Properties predicted by machine learning for materials that may not exist:

ML-HSE06 + SOC run on GaSb0.625P0.375/GaSb heterojunction, strained to GaAs (001) (remark: this method failed a lab check) finished: barrier height for electrons going from GaP0.375Sb0.625 to GaSb = -0.07 eV
ML-DFT-r2SCAN run on Mg2CdSiSe2S2 (space group C2), at 300 K finished: lattice thermal conductivity κl in the absence of isotopic disorder = 4.7 W m⁻¹ K⁻¹